Estimated by a model fitted to DFT

Si, Ag_Si–Pt_Si / estimated HSE (remark: shallow levels aren't counted) / acceptor ionization energy (-/0): 0.62 eV
zinc-blende InP [F-43m], C on In's site next to Cl on P's site / surrogate HSE (remark: shallow levels aren't counted) / acceptor ionization energy (-/0): 1.3 eV
c-BAs, Cl_As–Si_As / ML-estimated HSE (remark: shallow levels aren't counted) / acceptor ionization energy (-/0): 1.6 eV
sinoite (Si2N2O), P_Si–Re_Si / ML-predicted HSE (remark: shallow levels aren't counted) / charge-state transition level (2+/3+) referenced to the VBM: 0.25 eV